Estimated by a model fitted to DFT

Task: estimate the ML-r2SCAN+rVV10 result for the ZrGeO4(001) [I41/a]/ZrO2(110) [Pca21] interface.
Answer: ideal work of separation 1.98 J/m2

Task: estimate the ML-r2SCAN+rVV10 result for the Zr3Si(100) [P42/n]/IrGe(011) [Pnma] interface.
Answer: ideal work of separation 4.14 J/m2

Q: What does ML-r2SCAN+rVV10 give for the ZnP2(001) [P43212]/Rb2PtCl6(100) [Fm-3m] interface?
A: The ideal work of separation is 0.34 J/m2.

Task: estimate the ML-r2SCAN+rVV10 result for the Ti3Ge(110) [I-4]/Nb3Pt(110) [Pm-3n] interface.
Answer: ideal work of separation 3.93 J/m2

Q: What does ML-r2SCAN+rVV10 give for the Ni3Si(100) [Pm-3m]/Ge(111) [Fd-3m] interface (remark: this method failed a lab check: work of separation)?
A: The ideal work of separation is 3.21 J/m2.

Q: What does ML-r2SCAN+rVV10 give for the Cu(100) [Fm-3m]/AgCoO2(0001) [P63/mmc] interface (remark: this method failed a lab check: work of separation)?
A: The ideal work of separation is 2.54 J/m2.

Task: estimate the ML-r2SCAN+rVV10 result for the AgAlSe2(101) [I-42d]/Cu2HgSiTe4(001) [I-42m] interface.
Answer: ideal work of separation 0.45 J/m2

Q: What does ML-r2SCAN+rVV10 give for the Ti3InN(111) [Pm-3m]/Cu(111) [Fm-3m] interface?
A: The ideal work of separation is 3.43 J/m2.

Q: What does ML-r2SCAN+rVV10 give for the 4H SiC(0001)B/MoS2(0001) [R3m] interface?
A: The ideal work of separation is 0.64 J/m2.

Q: What does ML-r2SCAN+rVV10 give for P-6m2 TaN(10-10) on Pm-3m TmIn3(110)?
A: The ideal work of separation is 1.83 J/m2.

Q: What does ML-r2SCAN+rVV10 give for the Pt2Ge3(100) [Pnma]/TiS2(0001) [P-3m1] interface (remark: this method failed a lab check: work of separation)?
A: The ideal work of separation is 1.49 J/m2.

Q: What does ML-r2SCAN+rVV10 give for Ag(001) bonded to Sn-terminated orthorhombic perovskite-structured CaSnO3(010) (remark: this method failed a lab check: a work of adhesion's change between two substrates)?
A: The ideal work of separation is 1.22 J/m2.

Q: What does ML-r2SCAN+rVV10 give for the ZrSi(010) [Cmcm]/Bi2Te3(0001) [R-3m] interface (remark: this method failed a lab check: work of separation)?
A: The ideal work of separation is 0.59 J/m2.

Task: estimate the ML-r2SCAN+rVV10 result for the Ta(110) [Im-3m]/MoS2(0001) [P63/mmc] interface (remark: this method failed a lab check: work of separation).
Answer: ideal work of separation 1.84 J/m2

Q: What does ML-r2SCAN+rVV10 give for the TbMg(100) [Pm-3m]/Ca3AsN(100) [Pnma] interface (remark: this method failed a lab check: work of separation)?
A: The ideal work of separation is 1.41 J/m2.

Q: What does ML-r2SCAN+rVV10 give for the IrO2(100) [P42/mnm]/Th2N2Te(103) [I4/mmm] interface (remark: this method failed a lab check: work of separation)?
A: The ideal work of separation is 2.58 J/m2.

Q: What does ML-r2SCAN+rVV10 give for the CuS(0001) [P63/mmc]/CaF2(110) [Fm-3m] interface (remark: this method failed a lab check: work of separation)?
A: The ideal work of separation is 0.5 J/m2.

Task: estimate the ML-r2SCAN+rVV10 result for Au(111) on Sr-ended SrHfO3(010) (orthorhombic perovskite structure) (remark: this method failed a lab check: a work of adhesion's change between two substrates).
Answer: ideal work of separation 0.83 J/m2

Task: estimate the ML-r2SCAN+rVV10 result for the PtSi(101) [Pnma]/MgPd(110) [Pm-3m] interface.
Answer: ideal work of separation 2.58 J/m2

Task: estimate the ML-r2SCAN+rVV10 result for the Pt2Si3(0001) [P63/mmc]/TiGe2(001) [Fddd] interface.
Answer: ideal work of separation 2.61 J/m2

Q: What does ML-r2SCAN+rVV10 give for Ni(001) on CaWO4(112) (scheelite structure) (remark: this method failed a lab check: a work of adhesion's change between two substrates)?
A: The ideal work of separation is 1.11 J/m2.

Q: What does ML-r2SCAN+rVV10 give for the Pm(0001) [P63/mmc]/Ni(111) [Fm-3m] interface?
A: The ideal work of separation is 3.61 J/m2.

Task: estimate the ML-r2SCAN+rVV10 result for Cmcm SrSn(001) on Fm-3m PaN(111).
Answer: ideal work of separation 1.86 J/m2

Task: estimate the ML-r2SCAN+rVV10 result for the TaB(010) [Cmcm]/Tm(10-10) [P63/mmc] interface.
Answer: ideal work of separation 3.93 J/m2

Task: estimate the ML-r2SCAN+rVV10 result for the Re(10-10) [P63/mmc]/PtSn(10-10) [P63/mmc] interface.
Answer: ideal work of separation 2.79 J/m2

Task: estimate the ML-r2SCAN+rVV10 result for the SrMg(100) [Pm-3m]/V3Si(100) [Pm-3n] interface.
Answer: ideal work of separation 2.31 J/m2

Task: estimate the ML-r2SCAN+rVV10 result for the NiGe(011) [Pnma]/YSi2(11-20) [P6/mmm] interface.
Answer: ideal work of separation 1.71 J/m2

Q: What does ML-r2SCAN+rVV10 give for the MoS2(0001) [R3m]/ZnSnF6(01-12) [R-3] interface?
A: The ideal work of separation is 0.21 J/m2.

Q: What does ML-r2SCAN+rVV10 give for Zr(0001) bonded to cubic perovskite-structured SrVO3(110) (remark: this method has passed no lab check, and failed one on pairs that react)?
A: The ideal work of separation is 3.1 J/m2.

Q: What does ML-r2SCAN+rVV10 give for Cmc21 Zn2PN3(100) on R-3c ScBO3(10-11)?
A: The ideal work of separation is 1.12 J/m2.

Q: What does ML-r2SCAN+rVV10 give for the ZrRh3(111) [Pm-3m]/CuCl(110) [F-43m] interface (remark: this method failed a lab check: work of separation)?
A: The ideal work of separation is 1.65 J/m2.

Task: estimate the ML-r2SCAN+rVV10 result for the TiAl(101) [P4/mmm]/Bi3Se4(0001) [R-3m] interface.
Answer: ideal work of separation 2.07 J/m2